Surrogate-model predictions

With surrogate r²SCAN+rVV10, we obtain for trigonal Ge2As2Te5 (0001) with a cubic CdS (111)A overlayer a work of interfacial separation of 0.32 J/m^2. Calculations on P6/mmm TiB2(0001) on P6/mmm YSi2(10-11) with surrogate r²SCAN+rVV10 yield a work of interfacial separation of 3.8 J/m^2. Calculations on rhombohedral SrCeN2 (10-14) with a cubic GaAs (100) overlayer with surrogate r²SCAN+rVV10 yield a work of interfacial separation of 1.26 J/m^2. Calculations on cubic GaP (110) with a rhombohedral NaInS2 (10-14) overlayer with surrogate r²SCAN+rVV10 yield a work of interfacial separation of 0.67 J/m^2. Calculations on cubic NaF (100) with a rock-salt LiF (100) overlayer with surrogate r²SCAN+rVV10 yield a work of interfacial separation of 0.27 J/m^2. Calculations on Fd-3m LiZn(111) on R-3c Ga2O3(01-12) with surrogate r²SCAN+rVV10 (remark: this method failed a lab check: work of separation) yield a work of interfacial separation of 1.74 J/m^2. With surrogate r²SCAN+rVV10, we obtain for hexagonal InN (11-20) with an α-Ga (111) overlayer (remark: this method failed a lab check: work of separation) a work of interfacial separation of 2.02 J/m^2. Calculations on rhombohedral NaScO2 (0001) with a hexagonal CuS (0001) overlayer with surrogate r²SCAN+rVV10 (remark: this method failed a lab check: work of separation) yield a work of interfacial separation of 0.74 J/m^2. Calculations on orthorhombic Sr2Nb2O7 (010) with a cubic HfRu (100) overlayer with surrogate r²SCAN+rVV10 (remark: this method failed a lab check: work of separation) yield a work of interfacial separation of 2.73 J/m^2. With surrogate r²SCAN+rVV10, we obtain for fcc Cu (110) with a γ′-Cu3Al (001) overlayer a work of interfacial separation of 3.23 J/m^2. Calculations on P42/mnm TiO2(100) on P3221 SiO2(10-11) with surrogate r²SCAN+rVV10 yield a work of interfacial separation of 2.39 J/m^2. Calculations on tetragonal VNi3 (001) with a cubic SrHg (100) overlayer with surrogate r²SCAN+rVV10 yield a work of interfacial separation of 2.42 J/m^2. Calculations on tetragonal Nb5Se4 (110) with a hexagonal C (0001) overlayer with surrogate r²SCAN+rVV10 yield a work of interfacial separation of 0.34 J/m^2. With surrogate r²SCAN+rVV10, we obtain for SnSe (010) (Cmcm) with a tetragonal WSi2 (101) overlayer (remark: this method failed a lab check: work of separation) a work of interfacial separation of 0.84 J/m^2. Calculations on an Ag (001) coating on corundum-structured In2O3 (01−12) with surrogate r²SCAN+rVV10 (remark: this method failed a lab check: a work of adhesion's change between two substrates) yield a work of separation (WoS) of 1.29 J/m^2. Calculations on Pm-3m LaPb3(100) on Fd-3m TiW(100) [bcc (100)] with surrogate r²SCAN+rVV10 yield a work of interfacial separation of 2.4 J/m^2. Calculations on monoclinic HgCdO2 (11-1) with a tetragonal YSi2 (103) overlayer with surrogate r²SCAN+rVV10 (remark: this method failed a lab check: work of separation) yield a work of interfacial separation of 2.01 J/m^2. With surrogate r²SCAN+rVV10, we obtain for tetragonal CuGaSe2 (101) with a monoclinic ZnWO4 (010) overlayer a work of interfacial separation of 0.48 J/m^2. Calculations on hexagonal Na3As (0001) with a trigonal V6C5 (0001) overlayer with surrogate r²SCAN+rVV10 (remark: this method failed a lab check: work of separation) yield a work of interfacial separation of 0.97 J/m^2. Calculations on tetragonal MoSi2 (110) with a cubic Pd13Te3 (111) overlayer with surrogate r²SCAN+rVV10 yield a work of interfacial separation of 3.5 J/m^2. With surrogate r²SCAN+rVV10, we obtain for fluorite-type NiSi2 (110) with a fcc Pb (111) overlayer a work of interfacial separation of 1.3 J/m^2. With surrogate r²SCAN+rVV10, we obtain for orthorhombic Ca3VN3 (010) with a rhombohedral PdCoO2 (0001) overlayer (remark: this method failed a lab check: work of separation) a work of interfacial separation of 3.29 J/m^2. Calculations on F-43m GaP(110) on F-43m YNiSb(110) with surrogate r²SCAN+rVV10 yield a work of interfacial separation of 1.48 J/m^2. Calculations on tetragonal Ba2Nb5O9 (001) with a tetragonal CuAu (101) overlayer with surrogate r²SCAN+rVV10 yield a work of interfacial separation of 1.48 J/m^2. With surrogate r²SCAN+rVV10, we obtain for hexagonal MnAs (10-10) with a rhombohedral Bi4Se3 (0001) overlayer a work of interfacial separation of 0.54 J/m^2. Calculations on Fm-3m ThN(100) on Fm-3m Na2Te(110) with surrogate r²SCAN+rVV10 (remark: this method failed a lab check: work of separation) yield a work of interfacial separation of 0.6 J/m^2. With surrogate r²SCAN+rVV10, we obtain for cubic YZn (110) with a Td-WTe2 (001) overlayer a work of interfacial separation of 1.24 J/m^2. With surrogate r²SCAN+rVV10, we obtain for P4/mmm BaNb4O6(001) on Fm-3m TaC(100) a work of interfacial separation of 1.22 J/m^2. Calculations on Pm-3m ErMg(100) on I-42m Cu2ZnGeS4(001) with surrogate r²SCAN+rVV10 (remark: this method failed a lab check: work of separation) yield a work of interfacial separation of 3.84 J/m^2. Calculations on P4mm BaTiO3(210) on R-3m KTbS2(10-14) with surrogate r²SCAN+rVV10 yield a work of interfacial separation of 1.28 J/m^2. With surrogate r²SCAN+rVV10, we obtain for rhombohedral Zr3O (0001) with an orthorhombic CrB (010) overlayer a work of interfacial separation of 5.31 J/m^2. With surrogate r²SCAN+rVV10, we obtain for cubic TmAu (110) with an orthorhombic CaTi2O4 (021) overlayer a work of interfacial separation of 2.68 J/m^2.